Compound	Space group	System	Theory	Remark	Result
Zn2P2O7	C2/c, monoclinic	P vacancy (V_P), under the most favorable growth conditions for the defect	ML-r2SCAN with HSE06 band edges	further charges may be stable	defect formation energy at mid-gap 6.18 eV
NiSi2 (111) (Fm-3m)/TiAlN2 (001) (P4/mmm) [rock salt (100)] junction	-	-	ML-r2SCAN+rVV10	this method failed a lab check	separation work 2.21 J/m^2